Neural-network predictions for materials that may not exist.

| compound | theory | remark | ΔEv (β-Al1.25In0.5Ga0.25O3 relative to β-Ga2O3) [eV] |
|---|---|---|---|
| β-Al1.25In0.5Ga0.25O3–β-Ga2O3 heterointerface, coherently strained to (−201)-oriented β-Al0.75Ga1.25O3 | an ML model of a dielectric-dependent hybrid + spin-orbit coupling | this method failed a lab check | 0.16 |